GeSe(100) [Pnma] with a ScAl3(100) [Pm-3m] overlayer; ML-r2SCAN+rVV10 with HSE06 band edges (remark: this method failed a lab check); Schottky barrier height for electrons 0.4 eV
Fm-3m CdF2(111) on Ima2 Ba2Al2O5(100); ML-r2SCAN+rVV10 (remark: this method failed a lab check); interfacial work of separation 1.5 J m-2
Li4Ca2MgGe2N6 [C2/m], N vacancy; ML-r2SCAN with HSE06 band edges (remark: further charges may be stable); acceptor ionization energy (0/-) 3.3 eV
ZnSe(110) [F-43m] on Sc4C3(110) [I-43d], lattice match 2; ML-r2SCAN+rVV10 with HSE06 band edges; valence-band offset (ZnSe minus Sc4C3) -1.8 eV
CdZnTe2(110) covered by YIr2; ML-DFT (r2SCAN); energy per unit interface area 0.4 J m-2
Hf2Zr2N3 [C2/m], (021) surface; ML-DFT (r2SCAN); work function φ 3.3 eV
tetragonal B2Ta3 [P4/mbm], Va(B) migration, path: the easiest; ML-r2SCAN on a learned potential's paths; migration barrier 2.9 eV
tetragonal MnPd [I41/amd]; ML-DFT (r2SCAN); ΔHf -0.5 eV/atom
amorphous Al–Si–Sr–O (17.2 at.% Al, 13.3 at.% Si, 8.6 at.% Sr and 60.9 at.% O); ML-DFT (r2SCAN) (remark: a learned potential made the glass); static dielectric constant ε0 8
cubic caesium hexafluoroantimonate [Fm-3m]; ML-hybrid DFT (HSE06); estimated VBM–CBM gap 7.9 eV
orthorhombic BInMnO4 [Pnma]; ML-r2SCAN+U; estimated VBM–CBM gap 1.8 eV
tetragonal YZnZr [P4/nmm]; ML-DFT (r2SCAN); estimated VBM–CBM gap 0.0 eV
cubic BPd6Sn2 [Fm-3m], neutral vacant tin site (Va(Sn)), Sn-rich regime; ML-DFT (r2SCAN); E_f 1.0 eV
AlSb(110) covered by YSb; ML-DFT (r2SCAN); energy per unit interface area 0.6 J m-2
tetragonal Al2CaMg2 [I4/mmm]; ML-DFT (r2SCAN); ΔHf -0.1 eV/atom
GaN/Mg0.25Cd0.0625Zn0.6875O, pseudomorphic on GaN(10−10); ML-HSE06 with spin–orbit coupling (remark: this method failed a lab check); conduction-band offset (Mg0.25Cd0.0625Zn0.6875O minus GaN) -0.2 eV
tetragonal Ge8PPt4 [P4mm], (001) surface; an ML model of the study of adsorption in HSE06+D4 (starting from r2SCAN's structures); ΔE_ads of N (HSE06-D4) 0.6 eV
GaAs0.625Sb0.375/Cd0.8125Mg0.1875S0.4375Se0.5625 on InP(001); ML-HSE06 with spin–orbit coupling (remark: this method failed a lab check); valence-band offset (GaAs0.625Sb0.375 minus Cd0.8125Mg0.1875S0.4375Se0.5625) 1.5 eV
Ag2BaGeS4(100) [I-42m] with a V3Sb(111) [Pm-3n] overlayer, lattice match 2; ML-r2SCAN+rVV10 with HSE06 band edges (remark: this method failed a lab check); Schottky barrier height for electrons 1.0 eV
single-layer WSSe (Se side down) contacted by PtTe2; ML-r2SCAN+rVV10; work of separation without relaxation 0.3 J m-2
Pt3Sn(111) on Li-ended LiAlO2(101) (γ-LiAlO2 structure); ML-r2SCAN+rVV10 with HSE06 band edges; Schottky barrier height for electrons 3.3 eV
SrBiO3(10-1) [P21/c] with an Ag(111) [Fm-3m] overlayer; ML-r2SCAN+rVV10 with HSE06 band edges (remark: this method failed a lab check); Schottky barrier height for electrons 0.2 eV
cubic AlGaO6SiSr [I-43m]; ML-DFT (r2SCAN); effective mass (holes) 6 m_0
amorphous Sn–Zn–Si–O (16.3 at.% Sn, 13.6 at.% Zn, 8 at.% Si and 62.1 at.% O); ML-DFT (r2SCAN) (remark: a learned potential made the glass); static dielectric constant ε0 12
amorphous Si–Zr–Al–O (16.3 at.% Si, 9.7 at.% Zr, 8.7 at.% Al and 65.2 at.% O); ML-r2SCAN+rVV10 (remark: a learned potential made the glass); density 3.3 g/cm³
NaInBiClO8 [P-1]; ML-DFT (r2SCAN); r2SCAN high-frequency relative permittivity 3.4
CaOsO3 [Fm-3m]; ML-DFT (r2SCAN) (remark: without LO-TO splitting); ω_max(Γ) 664 1/cm
Y4FeO4(PO4)3 [P1]; ML-DFT (r2SCAN); estimated VBM–CBM gap 1.5 eV
trigonal Be4F18K2Rb6Sr [P-3m1]; ML-DFT (r2SCAN); estimated VBM–CBM gap 7.5 eV
Ba2SrCa2La4As12 [P-1], Sr and As on each other's sites, charge: 0; ML-DFT (r2SCAN); antisite pair formation energy (nearby sites) 2.9 eV
P3121 Te(10-10) on F-43m GaAs(110); ML-r2SCAN+rVV10 with HSE06 band edges; valence-band offset (Te minus GaAs) 0.3 eV
In0.25Al0.375Ga0.375As/In0.5625Ga0.4375As0.8125P0.1875, pseudomorphic on Si0.15625Ge0.84375(001); ML-HSE06 with spin–orbit coupling (remark: this method failed a lab check); valence-band offset (In0.25Al0.375Ga0.375As minus In0.5625Ga0.4375As0.8125P0.1875) -0.2 eV